Surrogate-model predictions

monoclinic HfO2 (space group P21/c), Be_Hf-Fe_i complex | surrogate HSE06 | complex binding energy, Be_Hf(0) + Fe_i(+3) → Be_Hf–Fe_i(+3) 2.24 eV
wurtzite ZnO, substitutional I on the O site and the Ca_Zn substitutional defect on neighbouring sites | ML-HSE06 | binding energy associated with Ca_Zn(0) + I_O(+1) → Ca_Zn–I_O(+1) 0.01 eV
α-SnO (space group P4/nmm), nearest-neighbor pair of an extra, interstitial K atom and a W_Sn substitution | ML-predicted HSE06 | binding energy (positive if they attract) (Fermi level at mid-gap) -0.29 eV
w-AlN, single As atom replacing N directly beside substitutional Cl on the N site | surrogate HSE06 | neutral complex dissociation energy 0.3 eV
beta-Ga2O3 (space group C2/m), In_Ga-Zn_Ga pair | ML-HSE06 | binding energy, neutral complex from neutral partners 0.03 eV
zinc-blende SiGe (space group F-43m), vacancy of Ge next to interstitial vanadium (V, which isn't a vacancy), an ordered alloy | ML-DFT-HSE06 | binding energy (positive if they attract) (v_Ge(-1) + vanadium_i(+1) → v_Ge–vanadium_i(0)) 2.6 eV
argutite (GeO2), nearest-neighbor pair of magnesium on the germanium site and lanthanum on the germanium site | ML-HSE06 | complex binding energy for total charge -2 0.36 eV
germanium, Li on Ge's site next to a vacancy of Ge | ML-HSE06 | neutral binding energy 2.03 eV
monoclinic ZrO2, C on O's site next to interstitial Co | estimated HSE06 | binding energy (positive if they attract) (C_O(-2) + Co_i(0) → C_O–Co_i(-2)) 0.61 eV
α-Al2O3, N on O's site next to interstitial K | surrogate HSE06 | binding energy (positive if they attract) (N_O(0) + K_i(+1) → N_O–K_i(+1)) 0.2 eV
HfZrO4 (space group Pc), nearest-neighbour pair of one Lu atom in place of a host Zr atom and C at a site normally held by O, an ordered alloy | estimated HSE06 | association energy for C_O(+2) + Lu_Zr(-1) → C_O–Lu_Zr(+1) 0.54 eV
rhombohedral perovskite LaAlO3, nearest-neighbour configuration of substitutional O on the La site and Be on the Al sublattice | ML-estimated HSE06 | binding energy evaluated at the conduction band's bottom -0.35 eV
hexagonal La2O3 (space group P-3m1), Si_La substitution paired with interstitial Na | estimated HSE06 | energy gain upon Si_La(+1) + Na_i(+1) → Si_La–Na_i(+2) 0.4 eV
4H-SiC, nearest-neighbor pair of a Cu interstitial and Si in place of one C atom | ML-estimated HSE06 | association energy for Si_C(0) + Cu_i(+1) → Si_C–Cu_i(+1) 0.46 eV
wurtzite GaN (space group P63mc), complex of an As atom occupying a Ga site and O on the N site | ML-predicted HSE06 | binding energy of the +3 complex -1.57 eV
In0.5Ga0.5As, with In and Ga in alternate (001) planes (the real alloy is mostly random), vacancy left by a missing As atom as a nearest neighbour of the Cl_i defect | surrogate HSE06 | binding energy of the pair in charge state 0 1.4 eV
InGaZnO4 (space group P2/m), nearest-neighbour configuration of Mn substituting for Zn and Ti occupying one Zn site, an ordered alloy | ML-estimated HSE06 | reaction energy gain for Mn_Zn(+1) + Ti_Zn(+2) → Mn_Zn–Ti_Zn(+3) -0.45 eV
cubic Y2O3 (space group Ia-3), first-neighbour pair formed by substitutional S on the O site and a single C atom replacing O | surrogate HSE06 | complex binding energy with E_F at mid-gap 1.44 eV
ZB InP, first-neighbour pair formed by Cl substituting for P and an extra Cu atom between lattice sites | ML-HSE06 | charge-conserving binding energy for Cl_P(+2) + Cu_i(+1) → Cl_P–Cu_i(+3) -0.62 eV
diamond cubic Si (space group Fd-3m), first-neighbour pair formed by the Co interstitial and one As atom in place of a host Si atom | ML-HSE06 | fixed-charge binding energy (q = +2) -0.51 eV
bulk 2H-MoS2, complex of Ge on the Mo site and interstitial Na | ML-predicted HSE06 | binding energy (positive if they attract) (Ge_Mo(-2) + Na_i(+1) → Ge_Mo–Na_i(-1)) 1.02 eV
orthorhombic Si2N2O, indium substituting for silicon beside beryllium on the silicon site | ML-predicted HSE06 | energy released by the reaction Be_Si(0) + In_Si(0) → Be_Si–In_Si(0) 1.18 eV
beta-Si3N4 (space group P63/m), Fe_Si-S_N complex | estimated HSE06 | binding energy associated with Fe_Si(-1) + S_N(+1) → Fe_Si–S_N(0) 1.29 eV
cuprite Cu2O, complex of a Ga_O substitution and lithium in place of one copper atom | estimated HSE06 | binding energy for Ga_O(+3) + Li_Cu(0) → Ga_O–Li_Cu(+3) 0.64 eV